Read every value below as a machine-learned estimate of what the stated method would give, not as a calculation or measurement. Some random noise has been added.

Evaluating the best-site segregation energy (interface minus semiconductor interior) for an interface between Ni2B and Si(001) containing N on the Si sublattice (remark: an idealized interface) with surrogate r2SCAN gives -2.7 eV.
[surrogate r2SCAN] The dopant segregation energy for Ti at an interstitial site sitting between the W film and the Si(001) surface (remark: an idealized interface) is about -2.34 eV.
Question: For the Na interstitial at the interface of RuZn3 (relaxed from COD 7007706) on Si(001) (remark: an idealized interface), what is the bulk-to-interface transfer energy (dopant energy at the best interface site minus that in the semiconductor) in surrogate r2SCAN? Answer: -2.5 eV.
Surrogate r2SCAN | the F_i defect located at the SiGe3(001)/amorphous SiO2 boundary (remark: an idealized interface; a learned potential made the glass) | segregation energy (energy change on moving the dopant from inside the semiconductor to its most stable interface site) | -1.1 eV
In surrogate r2SCAN, the segregation energy (dopant energy at the best interface site minus that inside the semiconductor) associated with a single Zr interstitial where Ca meets Si(110) (remark: an idealized interface) is -0.57 eV.
As for one Mg atom in place of a host Si atom at the junction of Lu and Si(111) (remark: an idealized interface), the segregation energy (dopant energy at the best interface site minus that inside the semiconductor) with surrogate r2SCAN comes out at -3.23 eV.
In the surrogate r2SCAN description of Al at an interstitial site at the plane of contact between Cu (fcc) and Si(111) (remark: an idealized interface), the segregation energy is about -1.40 eV.
Here the interface segregation energy (referenced to the dopant inside the semiconductor, negative if the best interface site attracts it) for substitutional Be on the Si site where Re meets Si(111) (remark: an idealized interface) is given by surrogate r2SCAN as about -2.1 eV.
